Sb2TeSe2 (I41md, tetragonal); ML-r2SCAN+rVV10 and r2SCAN; magnitude of dh 8.39 pC/N
bcc Na(110)/tetragonal CuAl2(211) interface; ML-r2SCAN+rVV10; ΔΦ (film relative to the substrate) -1.55 eV
RbKTe2 (P-62m, hexagonal); ML-r2SCAN+rVV10; cohesive energy 2.67 eV atom⁻¹
Ba2Ag2SnPdAu (Cmc21, orthorhombic); ML-r2SCAN; ε2 at 3 eV excluding the intraband (Drude) term 8.2
Sr2CaRh4Sb3 (P-4m2, tetragonal); ML-r2SCAN; ε″(633 nm) 14.2
Hf6ZnAl2 (P-62m); ML-r2SCAN; average phonon frequency 153 cm-1
Ca2RhPt3V4 (P-4m2, tetragonal); ML-r2SCAN (remark: probably metallic, and in good metals electrons carry most of the heat); theoretical minimum κL 0.772 W/(m·K)
FeGeP (P-1, triclinic); ML-r2SCAN; energetic preference for ferromagnetism over the lowest-lying alternative ordering -15 meV per magnetic atom
Y2Ga6Cu5Ag2Pd4 (P63/mmc, hexagonal); ML-r2SCAN; CIELAB lightness 81.6
ZnBeTe2 (I-42d, tetragonal); ML-r2SCAN+rVV10; vibrational contribution to the free energy at 1000 K -384 meV atom⁻¹
Hg(NH2)Br (Pmma, orthorhombic), for T = 300 K; ML-r2SCAN+rVV10; frequency below which phonons contribute 90% of κL 145 cm-1
FePtYO4 (Imma), at 300 K; ML-r2SCAN; lattice thermal diffusivity αL 4.2 mm²/s